Estimates, from a fitted model

Columns: ML-estimated band gap [electronvolts]; ML-estimated Debye temperature θ_D [kelvin]
CeCd3Sb3 0.24 186
potassium bismuth selenide K3Bi7Se12 0.53 158
Na2.8Y0.85Nb0.15Cl6 3.5 237
AlSb0.8As0.2 1.6 307
Cu2.02Sn1.04Zn0.91Se1.4S2.6 (space group I-4) 1.3 279
lanthanum aluminum tin oxide LaAlSnO4 3.3 384
SrCu2Se2 (space group Pnma) 2.0 234
barium lanthanum bromide BaLaBr4 2.2 164
CoH8W0.01Mo0.99O8 2.7 383
silver bismuth mercury selenide AgBiHgSe3 0.75 142
C0.9Zr0.1N (space group P63/mmc) 4.4 399
K2Te0.07S0.93 2.1 237
barium cadmium selenide Ba3Cd14Se17 1.9 184
CeCl4O12 4.3 234
AlSb2In 1.1 244
barium yttrium gold selenide BaYAuSe3 2.0 199